Calculated results with some random noise added

Zn on the Al site paired with a missing N atom in wurtzite AlN (P63mc) was studied in approximate HSE06, where its energy gain upon Zn_Al(-1) + v_N(+2) → Zn_Al–v_N(+1) equals 2 eV.
Within approximate HSE06, Sc on the Hf site in HfO2 (Pca21) (remark: the host may rearrange around Sc_Hf(+1)) is found to have a +1/0 ionization level above the VBM of 0.6 eV.